Provenance: each value below was estimated by a machine-learned model emulating the named method, and none was calculated or measured. Some random noise has been added.

According to ML-r2SCAN+rVV10, the separation energy per unit area (after relaxation, impurity kept on the side that minimizes the energy) for a layer of Ga(010) on a substrate of WSi2(101) (molybdenum disilicide structure) with F at 0.62 monolayer coverage sandwiched between them (remark: this method has passed no lab check, and failed one on pairs that react) equals 1.5 J/m².
The film-substrate work of separation (including relaxation, with the impurity remaining on the surface where it is more stable) for Pt(111)/SiO2(001) (α-cristobalite structure) with S impurities at 1.0e15 cm⁻² between film and substrate (remark: this method failed a lab check: a work of adhesion's change between two substrates), according to ML-r2SCAN+rVV10, is 0.7 J/m².
ML-r2SCAN predicts the work of separation (relaxed, with the impurity staying on whichever surface gives the lower energy) for Al(111) in contact with B-ended HfB2(0001) (aluminium diboride structure) across an interface containing S at an areal density of 11.8 nm^-2 (remark: not checked against measurements) to be 1.1 J/m2.
For Au(111)/TaSi2(11-21) (C40 structure) with H at a coverage of 0.94 ML between film and substrate (remark: not checked against measurements), the work of separation after relaxation at the ML-r2SCAN level of theory is 0.89 J/m².
At the ML-r2SCAN+rVV10 level, the relaxed separation work for an overlayer of Sb(0001) on LaPO4(010) (monazite structure) with 10.0 atoms of H per square nanometre at the buried interface (remark: this method failed a lab check: a work of adhesion's change between two substrates) is about 0.55 J/m2.
The short answer is that the ML-r2SCAN+rVV10 relaxed work of adhesion for Fe(110) on MoB(112) (α-MoB structure) with 7.8 atoms/nm² of C between them (remark: this method has passed no lab check, and failed one on pairs that react) is 3.5 J/m2.
The ML-r2SCAN+rVV10 result for the relaxed work of separation (cost per unit area of detaching the film, with the impurity on the more favourable face) of a film of TiN(001) on anti-CdI2-type Ta2C(01-12) with a sheet density of 7.4e14 Mg atoms per cm² at the interface (remark: this method has passed no lab check, and failed one on pairs that react) is about 1.2 J/m2.
System: CuZn(110) deposited over 14.2 atoms of B per square nanometre on GaN(10-10) (wurtzite structure) (remark: this method failed its lab check); functional: ML-r2SCAN+rVV10; relaxed film-substrate work of separation: about 2.5 J/m2.
Evaluating the relaxed interfacial work of separation for Sn(100) on rhombohedral trifluoride-type AlF3(11-20) with Cl at 5.8 atoms per nm² trapped beneath the film (remark: not checked against measurements) with ML-r2SCAN gives about 0.2 J/m2.
In ML-r2SCAN, the relaxed work of separation (impurity left on the energetically preferred surface) associated with the Rh(111)/Hf-ended orthorhombic perovskite-type SrHfO3(101) junction incorporating an amount of B equivalent to 0.24 ML (remark: not checked against measurements) is about 1.7 J/m2.
With ML-r2SCAN, the relaxed work of separation (impurity left on the energetically preferred surface) for an overlayer of Ba(110) on TaN-ended Ta2N(10-11) (ε-Fe2N structure) with 2.8 atoms/nm² of O at the buried interface (remark: not checked against measurements) is 1.10 J/m².
